Surrogate-model predictions for real and hypothetical materials

| formula | space group | system | theory | remark | result |
|---|---|---|---|---|---|
| cubic scandium trialuminide (111) contact on tetragonal zinc silicon arsenide (101) | - | - | ML-r2SCAN+rVV10 with HSE06 band edges | this method failed a lab check | electron barrier 1.1 eV |
| orthorhombic HgZn$_{2}$Te$_{2}$Se | Cmc2$_{1}$, no. 36 | neutral zinc vacancy (VZn), Zn-rich | ML-r2SCAN+rVV10 | - | formation energy 2.4 eV |